Formula	Functional	Remark	Work of separation [J/m²]
TaSe₃ homobilayer	ML-r²SCAN+rVV10	this method failed a lab check	0.381
WS₂ homobilayer	ML-r²SCAN+rVV10	this method failed a lab check	0.344
PdI₂O₆ homobilayer	ML-r²SCAN+rVV10	this method failed a lab check	0.803
TaRuTe₄ homobilayer	ML-r²SCAN+rVV10	this method failed a lab check	0.365
HgCdAsBr homobilayer	ML-r²SCAN+rVV10	this method failed a lab check	0.356
GeP₂ homobilayer	ML-r²SCAN+rVV10	this method failed a lab check	0.301
Mg₂In₂S₅ homobilayer	ML-r²SCAN+rVV10	this method failed a lab check	0.325
LuBiS₃ homobilayer	ML-r²SCAN+rVV10	this method failed a lab check	0.298
LiNH₃I homobilayer	ML-r²SCAN+rVV10	this method failed a lab check	0.272
Nb₂Te₆I homobilayer	ML-r²SCAN+rVV10	this method failed a lab check	0.309
Bi₃Te₄ homobilayer	ML-r²SCAN+rVV10	this method failed a lab check	0.332
BaCISCl(H₂O) homobilayer	ML-r²SCAN+rVV10	this method failed a lab check	0.411
V₂NiSe₄ homobilayer	ML-r²SCAN+rVV10	this method failed a lab check	0.375
bilayer HfZrS6	ML-r²SCAN+rVV10	this method failed a lab check	0.325
bilayer NaSnAsO3F(OH)	ML-r²SCAN+rVV10	this method failed a lab check	0.538
Pd₂SbSe₂ homobilayer	ML-r²SCAN+rVV10	this method failed a lab check	0.573
bilayer SrBr2O4	ML-r²SCAN+rVV10	this method failed a lab check	0.370
FeO(OH) homobilayer	ML-r²SCAN+rVV10	this method failed a lab check	0.912
YCl₃ homobilayer	ML-r²SCAN+rVV10	this method failed a lab check	0.149
NiBr₃ homobilayer	ML-r²SCAN+rVV10	this method failed a lab check	0.243
Sc₃Te₄ homobilayer	ML-r²SCAN+rVV10	this method failed a lab check	0.311
BaPS₃ homobilayer	ML-r²SCAN+rVV10	this method failed a lab check	0.238
VPS₄ homobilayer	ML-r²SCAN+rVV10	this method failed a lab check	0.246
bilayer SnSeS	ML-r²SCAN+rVV10	this method failed a lab check	0.250
bilayer ThNi2Te3	ML-r²SCAN+rVV10	this method failed a lab check	0.367
VGaS₄ homobilayer	ML-r²SCAN+rVV10	this method failed a lab check	0.268
MgCu₃I₂(OH)₆ homobilayer	ML-r²SCAN+rVV10	this method failed a lab check	0.618
LuSbP₂Se₆ homobilayer	ML-r²SCAN+rVV10	this method failed a lab check	0.263
HfNbS₄ homobilayer	ML-r²SCAN+rVV10	this method failed a lab check	0.325
GeBi₂Te₄ homobilayer	ML-r²SCAN+rVV10	this method failed a lab check	0.314
Na₂WSe₄ homobilayer	ML-r²SCAN+rVV10	this method failed a lab check	0.242
bilayer ZrCl2	ML-r²SCAN+rVV10	this method failed a lab check	0.251